# Surrogate-model predictions for possibly hypothetical materials (not calculations)

Crystal  Method  Unrelaxed separation energy per unit area [J/m²]
single-layer ZrS3 in contact with Ti(10-10)  ML-r²SCAN+rVV10  6.9
monolayer Bi2Se3 on Al(110)  ML-r²SCAN+rVV10  1.1
single-layer SnSe in contact with Cu3Au(111)  ML-r²SCAN+rVV10  1.0
monolayer SnS on Mg(0001)  ML-r²SCAN+rVV10  0.5
single-layer PdS2 in contact with graphite  ML-r²SCAN+rVV10  0.3
monolayer MoSe2 on Bi(01-12)  ML-r²SCAN+rVV10  0.4
monolayer SnS on Pt3Sn(111)  ML-r²SCAN+rVV10  1.7
single-layer MoTe2 in contact with Pt3Sn(111)  ML-r²SCAN+rVV10  1.1